Estimated by a model fitted to DFT

When TiSe(10-10) [P63/mmc]/Ta3Al2C(100) [P4132] is calculated with surrogate r2SCAN+rVV10, the work of separation is 2.67 J/m².
We ran surrogate r2SCAN+rVV10 on ZrIr3(110) [Pm-3m]/Nb2Se3(10-1) [P21/m] and found that its work of separation is 2.2 J/m².
We ran surrogate r2SCAN+rVV10 on P63/mmc Ru(10-11) on Pnma SrCaSn(100) (remark: this method failed a lab check: work of separation) and found that its work of separation is 1.84 J/m².
We ran surrogate r2SCAN+rVV10 on a Nb(110) coating on Mo2C(101) (remark: this method has passed no lab check, and failed one on pairs that react) and found that its work of separation is 4.65 J/m².